Formula & Symmetry & Method & h⁺ polaron binding energy [meV] \\
\hline
SrLiAlSe₃ & P2₁/m, No. 11 & ML-DFT (r2SCAN) & 76 \\
HgZn₂O₃ & Pc, No. 7 & ML-DFT (r2SCAN) & 86 \\